Machine-learning estimates, not calculations

Q: What does estimated DFT-HSE06 give for vanadium in an interstitial position paired with Si replacing Ga in α-gallium mononitride (remark: shallow levels aren't counted)?
A: The transition level above valence band (+1/0) is 3.15 eV.

Q: What does ML-estimated HSE06 give for a complex of Se on the C sublattice and Mg at a site normally held by C at nearest-neighbour separation in diamond (C) (remark: shallow levels aren't counted)?
A: The ε(0/-1) measured down from the conduction band edge is 0.54 eV.

Task: estimate the ML-predicted HSE06 result for Sn occupying one Hf site immediately neighbouring substitutional P on the Hf site in monoclinic HfO2 [P21/c] (remark: shallow levels aren't counted).
Answer: transition level above valence band (+1/-1) 4.03 eV

Task: estimate the ML-predicted HSE06 result for a complex of tellurium in place of one silicon atom and a Na_i interstitial in diamond cubic Si.
Answer: binding energy (positive if they attract) (between neutral defects) 0.41 eV

Task: estimate the ML-estimated HSE06 result for a Sc_C substitution beside a boron atom occupying a carbon site in 4H-SiC [P63mc] (remark: shallow levels aren't counted).
Answer: transition level below conduction band (+1/0) 2.19 eV

Task: estimate the ML-r2SCAN result for the interstitial Se atom, q = 0 in Ge [Fd-3m] (diamond-cubic).
Answer: hopping barrier for long-range diffusion 1.3 eV

Q: What does ML-predicted HSE06 give for a nearest-neighbor pair of Cu replacing a Zn atom and Ag at a Zn site in wurtzite ZnO?
A: The binding energy at E_F = the valence band's top is 0.05 eV.

Task: estimate the surrogate HSE06 result for a nearest-neighbor pair of substitutional Na on the Al sublattice and Ag on the Al site in theta-Al2O3.
Answer: fixed-charge binding energy (q = -1) 0.87 eV

Task: estimate the ML-predicted r2SCAN result for interstitial vanadium diffusion in zincblende BAs (doubly positive).
Answer: migration barrier 2.73 eV

Task: estimate the surrogate HSE06 result for the nearest-neighbour pair of interstitial K and the W_Ge substitutional defect in rutile GeO2.
Answer: neutral binding energy 0.25 eV

Q: What does surrogate HSE06 give for Mo on Zr's site next to Sc on Zr's site in monoclinic ZrO2?
A: The pair binding energy for a Fermi level at the conduction band's bottom is -0.15 eV.

Q: What does estimated HSE06 give for a complex of sodium at a gallium site and substitutional scandium on the zinc sublattice in crystalline InGaZnO4, with Ga and Zn ordered in rows?
A: The neutral binding energy is 2.74 eV.

Task: estimate the ML-predicted HSE06 result for an interstitial N atom and the C_P substitutional defect on neighbouring sites in zinc-blende GaP [F-43m] (remark: shallow levels aren't counted).
Answer: transition level above valence band (0/-1) 1.2 eV

Q: What does ML-estimated r2SCAN give for interstitial N [+5] in β-Ga2O3?
A: The migration energy is 1.62 eV.

Q: What does estimated HSE06 give for the In monovacancy directly beside Ti at a site normally held by In in cubic InP [F-43m] (remark: shallow levels aren't counted)?
A: The transition level for +1/0 relative to the VBM is 0.24 eV.

Q: What does estimated r2SCAN give for the -1 state of Si atom at an interstitial site in AlAs [F-43m] (zinc-blende)?
A: The migration barrier is 0.9 eV.